Surrogate-model predictions

Q: What does ML-HSE06 give for a nearest-neighbor pair of Na in place of one B atom and F in place of one N atom in c-BN?
A: The binding energy evaluated at the valence band's top is 2.19 eV.

Q: What does ML-estimated HSE06 give for the nearest-neighbour configuration of a single Be interstitial and B occupying one C site in diamond (remark: shallow levels aren't counted)?
A: The E(+1/0) − E_VBM is 0.2 eV.

Task: estimate the ML-estimated r2SCAN result for Pt_int [0] in InGaAs2 (ordered zinc-blende).
Answer: activation energy for migration 0.52 eV

Q: What does estimated HSE06 give for Zn on the Si sublattice and a single Al atom replacing Si on neighbouring sites in α-quartz SiO2 (remark: shallow levels aren't counted)?
A: The transition level above valence band (-1/-2) is 2.86 eV.